Calculated results with some random noise added

zinc-blende SiGe, complex of a V_Si vacancy and a vacant Si site, an ordered alloy by approximate HSE06 (remark: v_Si–v_Si(-2) can rearrange into a lower defect; v_Si–v_Si can rearrange into a lower defect) -> binding energy (positive if they attract) (Fermi level at the conduction band's bottom) -0.09 eV
bixbyite Y2O3, missing Y atom beside Hf replacing an Y atom by approximate HSE06 -> binding energy (positive if they attract) (between neutral defects) 3.74 eV
wurtzite AlN, Ge on the Al sublattice paired with a vacancy left by a missing Al atom at nearest-neighbour distance by approximate HSE06 -> transition level below conduction band (+1/0) 4.23 eV
low quartz (SiO2), B_Si-Zr_Si pair by approximate HSE06 (remark: the host may rearrange around B_Si–Zr_Si(+1)) -> position of the +1/0 level above the VBM 0.94 eV
quartz-type GeO2, N_O-V_O complex by approximate HSE06 (remark: N_O–v_O(+1) has rearranged away from the named sites) -> reaction energy gain for N_O(0) + v_O(+1) → N_O–v_O(+1) 2.79 eV
zinc-blende AlAs in F-43m, one Si atom in place of a host Al atom directly beside a vacancy left by a missing Al atom by approximate HSE06 (remark: Si_Al–v_Al can rearrange into a lower defect) -> thermodynamic +1/0 level above the valence band 0.28 eV
ZrN in Fm-3m, As_N-V_N pair, rock-salt by approximate r2SCAN -> diffusion barrier (in all three dimensions) 3.67 eV
4H-SiC in P63mc, first-neighbour pair formed by the As_Si substitutional defect and N occupying one C site by approximate HSE06 -> thermodynamic +2/+1 level above the valence band 2.25 eV
zinc-blende GaAs, nearest-neighbour configuration of a single Zn atom replacing Ga and the Te-on-As substitution by approximate HSE06 -> neutral binding energy 1.71 eV
Ga2O3 in C2/m, interstitial Hf atom, q = +4, β-phase by approximate r2SCAN (remark: In r2SCAN a form with the displaced host atom further from the guest, or the host further rearranged, lies up to 0.4 eV below the lowest compact form) -> hopping barrier for long-range diffusion (along [0 0 1]) 0.69 eV
ferroelectric orthorhombic HfO2, interstitial H by approximate HSE06 -> energy of the +1/-1 transition above the valence band top 3.65 eV
rhombohedral LaAlO3, interstitial H atom and the V_La defect on neighbouring sites by approximate HSE06 (remark: the host may rearrange around v_La–H_i(+2); a lower state of v_La–H_i(+2) may be missing; the host may rearrange around v_La–H_i(+1)) -> thermodynamic +2/+1 level above the valence band 0.48 eV
germanium, B_Ge-F_i pair by approximate HSE06 -> binding energy (positive if they attract) (between neutral defects) 1.41 eV
Hf0.5Zr0.5O2 in hafnia's polar orthorhombic form, with Hf and Zr in alternate (001) planes, Ga_Hf substitutional defect and the F-on-O substitution on neighbouring sites by approximate HSE06 -> binding energy for F_O(+1) + Ga_Hf(0) → F_O–Ga_Hf(+1) 0.65 eV
InGaZnO4 in P2/m, Na migration by the interstitial mechanism, ordered crystalline, charge +1 by approximate HSE06 -> migration energy (along [0 1 0]) 0.94 eV
molybdenite (MoS2) in P63/mmc, F substituting for S paired with a Re atom occupying a Mo site by approximate HSE06 -> (0/-1) level measured from the valence band maximum 1.69 eV